formula	space group	system	method	result
SrLaAl3O7	Cmm2	-	ML-DFT (r2SCAN)	maximum effective transverse piezoelectric coefficient e31,f 0.63 C/m2
CsLi3Sc15SbS26	P-1	-	ML-DFT (r2SCAN)	mh* (∥ c) 6.8 mₑ
ZrTi2O6	C2/m	-	ML-DFT (r2SCAN)	Fröhlich polaron constant α of conduction electrons 3.40
NaLuF4	I41/a	-	ML-DFT (r2SCAN)	energy separation to the next conduction band 1.67 eV
Y9Sc3Co2Ir6Ru4	Fmm2	-	ML-DFT (r2SCAN)	elastic tensor component C66 38.9 GPa
Y3Mg2ScS8	R-3m	at a temperature of 300 K	ML-DFT (r2SCAN)	median τph (heat carriers) 37.2 ps
Ge2H10O2N2Pt	P4/mnc	-	ML-r²SCAN+rVV10 shifted to the HSE06 gap	index of refraction at 589 nm 2.04
MgSn2O2(PO4)2	Fdd2	-	ML-r²SCAN + SOC	r2SCAN gap with SOC 3.61 eV